Surrogate-model predictions

Task: estimate the ML-HSE06 result for substitutional boron on the hafnium sublattice paired with nitrogen on the oxygen site in monoclinic HfO2 (P21/c).
Answer: binding energy (positive if they attract) (B_Hf(0) + N_O(+4) → B_Hf–N_O(+4)) 3.89 eV